# Neural-network predictions for possibly hypothetical materials

Calculations on the (010) surface of K2PdTe2 [Immm] (from the bulk band edges) with ML-HSE06 yield an ionisation energy of 5.28 eV.
With ML-r²SCAN, we obtain for amorphous yttrium-germanium-arsenic (29 at.% Y, 58 at.% Ge and 13 at.% As) (remark: a learned potential made the glass) a static dielectric constant of 21.1.
With ML-HSE06, we obtain for SrNb2O6 [P21/c] an estimated E_g of 4.56 eV.
Calculations on a dilute Ni solute in V [Fm-3m] with ML-r²SCAN yield a heat of solution ΔH_sol from the pure element of -0.51 eV.
With ML-HSE06, we obtain for a (0 0 1)-oriented surface of NbAs2S8 [P-4n2] (from the bulk band edges) an ionisation energy of 6.07 eV.
With ML-r2SCAN+rVV10, we obtain for InSnSiN3 [P63] a shear modulus G of 52 GPa.
Calculations on a substitutional indium impurity at the zinc site in ZnS [P6_3mc] with ML-HSE06 (remark: further charges may be stable) yield a donor level (1+/0) above E_v of 3.17 eV.
Calculations on Sm3AsO7 [Pmma] with ML-r²SCAN yield a B_0 of 155 GPa.
With ML-r2SCAN+rVV10, we obtain for amorphous Sb57Ge21Te13Se9 (remark: a learned potential made the glass) a Young's modulus of elasticity of 32.4 GPa.
With ML-r2SCAN+rVV10, we obtain for BeO(11-20) on GdScO3(001) (remark: this method failed a lab check) a work of separation (WoS) of 1.96 J/m2.
Calculations on Zn(i) diffusion in ZnAlGaO4 [R3m] (ion charge: 2, path: the easiest) with ML-r2SCAN on a learned potential's paths yield a migration energy of 0.40 eV.
Calculations on Mn3SnO8 [P2] with ML-r2SCAN+U yield a shear modulus G of 116 GPa.